Surrogate-model predictions

Compound & Method & Remark & Interface separation energy [J/m²] \\
\hline
P6/mmm ZrB2(10-11) on P42/mnm CrO2(100) & ML-predicted r2SCAN+rVV10 & - & 2.9 \\
Ti$_3$AlC$_2$(0001)/Rb$_2$Se$_3$(010) interface & ML-predicted r2SCAN+rVV10 & this method failed a lab check: work of separation & 2 \\
BaNbO$_3$(100)/tetragonal PbTiO$_3$(100) interface & ML-predicted r2SCAN+rVV10 & this method failed a lab check: work of separation & 2.9 \\
IrGe(001)/GeSe(100) interface & ML-predicted r2SCAN+rVV10 & this method failed a lab check: work of separation & 1 \\
TaB$_2$(10$\bar{1}$2)/BP(100) interface & ML-predicted r2SCAN+rVV10 & this method failed a lab check: work of separation & 3.6 \\
Pm-3m YZn(110) on Pm-3m TbZn(111) & ML-predicted r2SCAN+rVV10 & - & 2.3 \\
Fm-3m RbBr(100) on Fm-3m KF(100) & ML-predicted r2SCAN+rVV10 & - & 0.2 \\
TmN(100)/KF(100) interface & ML-predicted r2SCAN+rVV10 & - & 0.3 \\